Machine-learning estimates, not calculations

1. R-3m NaScO2(0001) on Cmcm BaPdS2(110): ML-estimated r²SCAN+rVV10 work of separation 1.09 J/m2
2. Sc$_{5}$Ge$_{3}$ (0001)/CaGe$_{2}$O$_{5}$ (010) interface: ML-estimated r²SCAN+rVV10 (remark: this method failed a lab check: work of separation) work of separation 1.62 J/m2
3. NbO (100)/BaO (100) interface: ML-estimated r²SCAN+rVV10 (remark: this method failed a lab check: work of separation) work of separation 1.5 J/m2
4. Ag (111)/Li$_{2}$SiO$_{3}$ (100) interface: ML-estimated r²SCAN+rVV10 (remark: this method failed a lab check: a work of adhesion's change between two substrates) work of separation 0.41 J/m2
5. Cd (0001)/YSi (010) interface: ML-estimated r²SCAN+rVV10 work of separation 1.54 J/m2
6. Cr$_{2}$AlC (0001)/Ti (10$\bar{1}$1) interface: ML-estimated r²SCAN+rVV10 work of separation 5.13 J/m2
7. CuInS$_{2}$ (110)/Se (10$\bar{1}$0) interface: ML-estimated r²SCAN+rVV10 work of separation 0.29 J/m2
8. TiN (100)/CdTe (110) interface: ML-estimated r²SCAN+rVV10 (remark: this method failed a lab check: work of separation) work of separation 0.43 J/m2
9. Dy (0001)/MnPd (110) interface: ML-estimated r²SCAN+rVV10 work of separation 3.2 J/m2
10. Nb$_{3}$B$_{2}$ (110)/Ho$_{2}$O$_{2}$Se (0001) interface: ML-estimated r²SCAN+rVV10 (remark: this method failed a lab check: work of separation) work of separation 2.24 J/m2
11. NbIr$_{3}$ (110)/LiZn (111) interface: ML-estimated r²SCAN+rVV10 work of separation 3.88 J/m2
12. Hf$_{3}$Ge$_{2}$ (110)/Ta$_{5}$Si$_{3}$ (110) interface: ML-estimated r²SCAN+rVV10 work of separation 4.44 J/m2
13. I4/mmm Gd2BiO2(103) on Fm-3m CaF2(110): ML-estimated r²SCAN+rVV10 (remark: this method failed a lab check: work of separation) work of separation 0.86 J/m2
14. CoSi (100)/Ta$_{3}$B$_{2}$ (110) interface: ML-estimated r²SCAN+rVV10 work of separation 4.4 J/m2
15. ZrSiS (001)/MgV$_{2}$O$_{6}$ (001) interface: ML-estimated r²SCAN+rVV10 (remark: this method failed a lab check: work of separation) work of separation 0.4 J/m2
16. Cmcm BaPd(010) on P42/mnm MgTa2O6(100): ML-estimated r²SCAN+rVV10 (remark: this method failed a lab check: work of separation) work of separation 1 J/m2
17. I-43m Ca4Al6O13(100) on R-3m AgScO2(01-12): ML-estimated r²SCAN+rVV10 work of separation 1.18 J/m2
18. ZrPtGe (101)/Ni (110) interface: ML-estimated r²SCAN+rVV10 work of separation 3.72 J/m2
19. MnPd (101)/Sb$_{2}$Se$_{3}$ (101) interface: ML-estimated r²SCAN+rVV10 (remark: this method failed a lab check: work of separation) work of separation 1.82 J/m2
20. Im-3m W(100) on I4/mcm Zr2Ni(101): ML-estimated r²SCAN+rVV10 work of separation 5.17 J/m2
21. P42/mnm MoO2(101) on Pm-3m TbMg(110): ML-estimated r²SCAN+rVV10 work of separation 3.62 J/m2
22. Pt$_{2}$Ge$_{3}$ (100)/MoSi$_{2}$ (101) interface: ML-estimated r²SCAN+rVV10 work of separation 2.95 J/m2
23. Pm-3m LaPd3(110) on Ibam Ba2ZnAs2(110): ML-estimated r²SCAN+rVV10 (remark: this method failed a lab check: work of separation) work of separation 1.57 J/m2
24. Zr (10$\bar{1}$0)/IrO$_{2}$ (101) interface: ML-estimated r²SCAN+rVV10 work of separation 6.51 J/m2
25. Ca$_{2}$Ge (100)/HgCdTe$_{2}$ (001) [zincblende (100)] interface: ML-estimated r²SCAN+rVV10 work of separation 1.28 J/m2
26. P63/mmc Co(10-10) on P21/c MoO2(010): ML-estimated r²SCAN+rVV10 work of separation 1.97 J/m2
27. SrZnF$_{4}$ (101)/MgAl$_{2}$C$_{2}$ (10$\bar{1}$1) interface: ML-estimated r²SCAN+rVV10 work of separation 1.72 J/m2
28. Ti$_{4}$O$_{5}$ (101)/LiGa (111) interface: ML-estimated r²SCAN+rVV10 work of separation 2.25 J/m2
29. Os (10$\bar{1}$1)/CaCO$_{3}$ (10$\bar{1}$4) interface: ML-estimated r²SCAN+rVV10 (remark: this method failed a lab check: work of separation) work of separation 0.91 J/m2
30. TiS$_{2}$ (0001)/InN (10$\bar{1}$0) interface: ML-estimated r²SCAN+rVV10 work of separation 0.77 J/m2
31. Sn (110)/YIr$_{2}$ (110) interface: ML-estimated r²SCAN+rVV10 work of separation 3.09 J/m2
32. Cmcm YGe3(010) on Pm-3m ErMg(110): ML-estimated r²SCAN+rVV10 work of separation 2.9 J/m2